Surrogate-model predictions for real and hypothetical materials (not simulated directly):

tetragonal CdAs₂(100)/tetragonal CuGaSe₂(101) heterostructure
functional: ML-r²SCAN+rVV10 with HSE06 band edges
valence-band offset (CdAs₂ minus CuGaSe₂): 0.25 eV